ML-DFT-r2SCAN gives CdZnV$_{2}$O$_{7}$ (P2$_{1}$/c) an electronic polarizability α$_{e}$ of 17 Å³ per formula unit. ML-DFT-r2SCAN predicts that Ba$_{2}$SrSeO$_{6}$ (Fm-3m) has an electronic polarizability α$_{e}$ of 17 Å³ per formula unit. ML-DFT-HSE06 gives Ag3BiF6 (P21) an electronic polarizability α$_{e}$ of 16 Å³ per formula unit. ML-r2SCAN and r2SCAN+rVV10 gives Cs$_{4}$Na$_{6}$Sn$_{5}$Se$_{15}$ (Pc) an electronic polarizability α$_{e}$ of 85 Å³ per formula unit. ML-DFT-r2SCAN predicts that PrOBr (P4/nmm) has an electronic polarizability α$_{e}$ of 8 Å³ per formula unit. ML-DFT-r2SCAN predicts that TbMgO$_{2}$F (I-4c2) has an electronic polarizability α$_{e}$ of 6.1 Å³ per formula unit. ML-DFT-HSE06 gives Ca$_{2}$Ag$_{4}$PbC$_{5}$O$_{15}$ (R-3m) an electronic polarizability α$_{e}$ of 35 Å³ per formula unit. ML-r2SCAN and HSE06 predicts that LiRuF$_{4}$ (P2$_{1}$/c) has an electronic polarizability α$_{e}$ of 6.0 Å³ per formula unit. ML-DFT-HSE06 predicts that TiZr$_{7}$O$_{16}$ (Immm) has an electronic polarizability α$_{e}$ of 37 Å³ per formula unit. ML-r2SCAN+U and HSE06 predicts that BaMo$_{2}$(P$_{2}$O$_{7}$)$_{2}$ (C2/c) has an electronic polarizability α$_{e}$ of 26 Å³ per formula unit. ML-DFT-HSE06 predicts that SnNb$_{3}$(VO$_{4}$)$_{6}$ (R3) has an electronic polarizability α$_{e}$ of 55 Å³ per formula unit. ML-DFT-r2SCAN predicts that BaCa$_{7}$Si$_{8}$O$_{24}$ (Cm) has an electronic polarizability α$_{e}$ of 44 Å³ per formula unit. ML-DFT-HSE06 predicts that Ag$_{2}$SnSe$_{3}$ (Cc) has an electronic polarizability α$_{e}$ of 28 Å³ per formula unit. ML-DFT-HSE06 predicts that Cs$_{2}$GeTe$_{4}$ (C2/m) has an electronic polarizability α$_{e}$ of 43 Å³ per formula unit. ML-DFT-r2SCAN gives LaAlAsN (P2$_{1}$/c) an electronic polarizability α$_{e}$ of 14 Å³ per formula unit. ML-DFT-r2SCAN gives LiN$_{5}$ (Pnma) an electronic polarizability α$_{e}$ of 5.1 Å³ per formula unit. ML-DFT-HSE06 gives Ba$_{2}$MnTiO$_{5}$ (Ima2) an electronic polarizability α$_{e}$ of 17 Å³ per formula unit. ML-r2SCAN and HSE06 predicts that Mn(GaH$_{4}$)$_{2}$ (P-4n2) has an electronic polarizability α$_{e}$ of 13 Å³ per formula unit. ML-DFT-r2SCAN gives Ga$_{4}$C$_{2}$SeS (I-4) an electronic polarizability α$_{e}$ of 21 Å³ per formula unit. ML-DFT-r2SCAN predicts that KBaMg3B3H18 (P21/m) has an electronic polarizability α$_{e}$ of 25 Å³ per formula unit. ML-DFT-HSE06 predicts that Mn3MoO6 (R-3) has an electronic polarizability α$_{e}$ of 16 Å³ per formula unit. ML-DFT-HSE06 gives NaCa2ReO6 (Fm-3m) an electronic polarizability α$_{e}$ of 14 Å³ per formula unit. ML-r2SCAN and r2SCAN+rVV10 gives MgAl$_{2}$Cl$_{8}$ (C2/c) an electronic polarizability α$_{e}$ of 24 Å³ per formula unit. ML-DFT-HSE06 predicts that CoH$_{5}$PtC$_{5}$S$_{2}$N (P2$_{1}$/c) has an electronic polarizability α$_{e}$ of 23 Å³ per formula unit. ML-r2SCAN and r2SCAN+rVV10 predicts that Ca$_{6}$Sb$_{3}$P (P2$_{1}$/c) has an electronic polarizability α$_{e}$ of 51 Å³ per formula unit. ML-DFT-r2SCAN predicts that CsIn5Te8 (C2/m) has an electronic polarizability α$_{e}$ of 85 Å³ per formula unit. ML-DFT-HSE06 predicts that SbO(PO4) (P212121) has an electronic polarizability α$_{e}$ of 8 Å³ per formula unit. ML-DFT-r2SCAN predicts that Ba$_{2}$Ta$_{6}$O$_{15}$(TeO$_{3}$)$_{2}$ (C2/m) has an electronic polarizability α$_{e}$ of 56 Å³ per formula unit. ML-DFT-r2SCAN gives TeSe$_{3}$ (Pnma) an electronic polarizability α$_{e}$ of 21 Å³ per formula unit. ML-DFT-HSE06 gives Rb$_{4}$P$_{2}$O$_{7}$ (P6$_{3}$/mmc) an electronic polarizability α$_{e}$ of 17 Å³ per formula unit. ML-DFT-HSE06 predicts that Rb2NiO3 (Cmcm) has an electronic polarizability α$_{e}$ of 12 Å³ per formula unit. ML-DFT-r2SCAN predicts that Ba$_{2}$ZnGe$_{2}$O$_{7}$ (P-42$_{1}$m) has an electronic polarizability α$_{e}$ of 19 Å³ per formula unit.